# Surrogate-model predictions for possibly hypothetical materials

| Formula | Method | Remark | Formation energy [eV/atom] |
|---|---|---|---|
| amorphous GeO₂-BaO (molar ratio 72:28) | ML-r2SCAN+rVV10 | a learned potential made the glass | -2.12 |
| Zr₆₅B₂₂Y₁₃ glass | ML-r2SCAN meta-GGA | a learned potential made the glass | -0.07 |
| amorphous Sn55In22Zr16Zn7 oxide | ML-r2SCAN+rVV10 | a learned potential made the glass | -2.06 |
| amorphous Al₂O₃-ZrO₂-La₂O₃ (molar ratio 40.5:41.3:18.3) | ML-r2SCAN+rVV10 | a learned potential made the glass | -3.49 |
| amorphous B₇₅Sn₂₅ (ρ = 2.826 g/cm³) | ML-r2SCAN+rVV10 | a learned potential made the glass | 0.35 |
| amorphous Al₂O₃-HfO₂-SiO₂-WO₃ (molar ratio 35.1:32.4:24.3:8.1) | ML-r2SCAN+rVV10 | a learned potential made the glass | -3.20 |
| amorphous Al₀.₆₆Si₀.₃₄O₀.₆₇N₀.₆₇ | ML-r2SCAN+rVV10 | a learned potential made the glass | -2.13 |
| amorphous MgO/P₂O₅-doped SiO₂ (8.6 mol% MgO and 8.1 mol% P₂O₅) | ML-r2SCAN+rVV10 | a learned potential made the glass | -2.85 |
| amorphous GeO₂-B₂O₃-P₂O₅-SiO₂ (molar ratio 59.5:13.9:12.7:13.9) | ML-r2SCAN+rVV10 | a learned potential made the glass | -2.12 |
| amorphous Bi₂O₃-Y₂O₃ (43 mol% Y₂O₃, balance Bi₂O₃) | ML-r2SCAN+rVV10 | a learned potential made the glass | -2.39 |
| Ga₆₆Ge₁₇Sn₁₇ glass | ML-r2SCAN+rVV10 | a learned potential made the glass | 0.17 |
| amorphous Mg71B15Nb14 | ML-r2SCAN meta-GGA | a learned potential made the glass | 0.13 |
| amorphous In₂O₃/Al₂O₃-doped ZnO (6.6 mol% In₂O₃ and 2.7 mol% Al₂O₃) | ML-r2SCAN+rVV10 | a learned potential made the glass | -1.66 |
| amorphous Se₇₇Ge₁₉Te₄ | ML-r2SCAN+rVV10 | a learned potential made the glass | -0.08 |
| amorphous Sn47Ga29Si24 oxide | ML-r2SCAN+rVV10 | a learned potential made the glass | -2.07 |
| amorphous WO₃-TeO₂-ZrO₂ (molar ratio 46:41:13) | ML-r2SCAN+rVV10 | a learned potential made the glass | -2.00 |
| amorphous Hf₀.₆₃Si₀.₃₇O₁.₆₃N₀.₂₄ | ML-r2SCAN+rVV10 | a learned potential made the glass | -3.14 |
| amorphous Se₇₀S₁₈P₁₂ | ML-r2SCAN+rVV10 | a learned potential made the glass | 0.06 |
| amorphous TeO₂-ZrO₂-In₂O₃ (molar ratio 55.1:36.8:8.1) | ML-r2SCAN+rVV10 | a learned potential made the glass | -2.10 |
| amorphous TiO₂-La₂O₃-Nb₂O₅ (molar ratio 52.9:25.7:21.3) | ML-r2SCAN+rVV10 | a learned potential made the glass | -3.39 |
| amorphous In53Ga35Zr12 oxide | ML-r2SCAN+rVV10 | a learned potential made the glass | -2.10 |
| amorphous Ta₂O₅-doped HfO₂ (8.1 mol% Ta₂O₅) | ML-r2SCAN+rVV10 | a learned potential made the glass | -3.63 |
| amorphous B₀.₄₇Si₀.₄₃Ba₀.₁O₀.₉₄N₀.₄₈ | ML-r2SCAN+rVV10 | a learned potential made the glass | -2.15 |
| amorphous S₄₉Te₃₆Ge₁₅ | ML-r2SCAN+rVV10 | a learned potential made the glass | -0.06 |
| amorphous B₀.₁₁C₀.₈₆H₀.₀₃ (ρ = 3.199 g/cm³) | ML-r2SCAN+rVV10 | a learned potential made the glass | 0.57 |
| amorphous HfO₂/WO₃-doped Nb₂O₅ (12.4 mol% HfO₂ and 10.6 mol% WO₃) | ML-r2SCAN+rVV10 | a learned potential made the glass | -2.85 |
| amorphous Ti23Nb51Si11Zr15 | ML-r2SCAN meta-GGA | a learned potential made the glass | -0.04 |
| amorphous Ge₀.₆₃In₀.₃₇O₁.₅₃N₀.₁₉ | ML-r2SCAN+rVV10 | a learned potential made the glass | -1.61 |
| amorphous Te51Ba31Na18 oxide | ML-r2SCAN+rVV10 | a learned potential made the glass | -1.87 |
| Ni₄₇In₃₂Si₂₁ glass | ML-r2SCAN meta-GGA | a learned potential made the glass | -0.16 |
| amorphous In₂O₃-SnO₂-MgO (molar ratio 27.4:42:30.6) | ML-r2SCAN+rVV10 | a learned potential made the glass | -1.99 |
| amorphous TiO₂-B₂O₃-WO₃ (molar ratio 63.9:20.5:15.7) | ML-r2SCAN+rVV10 | a learned potential made the glass | -2.85 |